crystalline NbZrC₂/a-Al₂O₃ interface by ML-r2SCAN (remark: a learned potential made the glass; this method failed a lab check) -> effective work function 3.92 eV